Estimates for ideal, clean interfaces

I-42d ZnGeAs2(100) on F-43m GaP(110) | ML-predicted r2SCAN+rVV10 | work of separation: 1.16 J/m²
α-Al(100) grown on orthorhombic FeAl3Si2(001) | ML-predicted r2SCAN+rVV10 | work of separation: 2.07 J/m²
tetragonal BaNb4O6(100) grown on cubic MgAu(100) | ML-predicted r2SCAN+rVV10 | work of separation: 1.96 J/m²
rhombohedral PdCoO2(0001) grown on trigonal BaZnO2(0001) | ML-predicted r2SCAN+rVV10 (remark: this method failed a lab check: work of separation) | work of separation: 1.27 J/m²
cubic RhSi(100) grown on monoclinic TaON(11-1) | ML-predicted r2SCAN+rVV10 (remark: this method failed a lab check: work of separation) | work of separation: 1.59 J/m²
CuPd(110) on top of SrO-terminated SrTiO3(001) | ML-predicted r2SCAN+rVV10 (remark: this method failed a lab check: a work of adhesion's change between two substrates) | work of separation: 1.04 J/m²
tetragonal Zr3Ge(100) grown on cubic CaF2(110) | ML-predicted r2SCAN+rVV10 (remark: this method failed a lab check: work of separation) | work of separation: 1.2 J/m²
Pbam Y4C5(110) on P42/mnm IrO2(101) | ML-predicted r2SCAN+rVV10 | work of separation: 3.37 J/m²
I4/m Ti5Te4(110) on Cmcm ZrGe2(001) | ML-predicted r2SCAN+rVV10 | work of separation: 1.09 J/m²
orthorhombic ScAlN2(100) [wurtzite (11-20)] grown on orthorhombic SrZnO2(001) | ML-predicted r2SCAN+rVV10 | work of separation: 2.19 J/m²
cubic CoSi(111) grown on oP10-CrB4(001) | ML-predicted r2SCAN+rVV10 | work of separation: 4.03 J/m²
Im-3m Fe(110) on R-3m KYS2(0001) | ML-predicted r2SCAN+rVV10 (remark: this method failed a lab check: work of separation) | work of separation: 0.35 J/m²
cubic Tl2PtCl6(100) grown on cubic Xe(100) | ML-predicted r2SCAN+rVV10 | work of separation: 0.1 J/m²
tetragonal V3B2(110) grown on hexagonal Ti2GaC(0001) | ML-predicted r2SCAN+rVV10 | work of separation: 5.42 J/m²
cubic FeCo(110) grown on tetragonal PdHg(101) | ML-predicted r2SCAN+rVV10 | work of separation: 2.87 J/m²
Pm-3m SrZrO3(110) on P21/m ZrS3(001) | ML-predicted r2SCAN+rVV10 | work of separation: 0.42 J/m²
cubic Laves phase HfMo2(110) grown on hexagonal Ru7B3(11-20) | ML-predicted r2SCAN+rVV10 | work of separation: 5.7 J/m²
rhombohedral La4Ti3O12(0001) grown on hexagonal K3P(10-10) | ML-predicted r2SCAN+rVV10 | work of separation: 1.16 J/m²
tetragonal AlGaAs2(100) [zincblende (110)] grown on cubic La2O3(110) | ML-predicted r2SCAN+rVV10 | work of separation: 1.86 J/m²
cubic PtAl(110) grown on cubic AlP(110) | ML-predicted r2SCAN+rVV10 (remark: this method failed a lab check: work of separation) | work of separation: 2.13 J/m²
hexagonal Nb2GaC(0001) grown on Fe2P-type Pd2Si(10-10) | ML-predicted r2SCAN+rVV10 | work of separation: 4.39 J/m²
P-3m1 Ti2O(10-10) on Fm-3m Cu(110) | ML-predicted r2SCAN+rVV10 | work of separation: 3.97 J/m²
Pm-3m ScAl3(111) on Fm-3m TbAs(100) | ML-predicted r2SCAN+rVV10 | work of separation: 1.44 J/m²
orthorhombic ThSe2(101) grown on cubic GaSb(110) | ML-predicted r2SCAN+rVV10 | work of separation: 0.53 J/m²
tetragonal PbTiO3(210) grown on tetragonal BaZrN2(001) | ML-predicted r2SCAN+rVV10 | work of separation: 1.76 J/m²
TaN(10-10) [P-62m] grown on tetragonal ZrSiS(001) | ML-predicted r2SCAN+rVV10 | work of separation: 2.01 J/m²
hexagonal Re(10-10) grown on NaCl-type NdSb(100) | ML-predicted r2SCAN+rVV10 | work of separation: 2.62 J/m²
orthorhombic Mo2C(111) grown on cubic Mo3Si(100) | ML-predicted r2SCAN+rVV10 | work of separation: 4.67 J/m²
monoclinic Co2Al9(001) grown on face-centered cubic Pt(110) | ML-predicted r2SCAN+rVV10 | work of separation: 5.65 J/m²
tetragonal FeNi(101) grown on cubic Mg3NF3(100) | ML-predicted r2SCAN+rVV10 (remark: this method failed a lab check: work of separation) | work of separation: 1.68 J/m²
cubic LaTe(100) grown on hexagonal Hf(0001) | ML-predicted r2SCAN+rVV10 | work of separation: 1.82 J/m²
rhombohedral TlBiTe2(01-12) grown on rhombohedral FeBO3(0001) | ML-predicted r2SCAN+rVV10 | work of separation: 1.16 J/m²